Predictions of a model fitted to DFT for materials that may not exist (not simulated directly)

Calculations on a (010)-oriented surface of Ga₂InAsSe₃ [Pmm2, #25] with ML-r2SCAN+rVV10 yield a specific surface energy of 0.6 J/m².
Calculations on a (104)-oriented surface of Li₂S [P4₃2₁2, #96] with ML-r²SCAN yield a specific surface energy of 0.5 J/m².
Calculations on a (310)-oriented surface of PtH₂Cl₆ [C2/c, #15] with ML-r2SCAN+rVV10 yield a specific surface energy of 0.1 J/m².
With ML-r²SCAN, we obtain for a (105)-oriented surface of IrNiYSi₂ [I-4m2, #119] a specific surface energy of 1.8 J/m².